## CuMg14ZnO16 [Pmmm]
ML-r²SCAN results
band-gap shift per unit pressure: -9 meV/GPa

## Rb2CuSe2 [No. 71]
ML-r2SCAN+rVV10 results
band-gap shift per unit pressure: -4 meV/GPa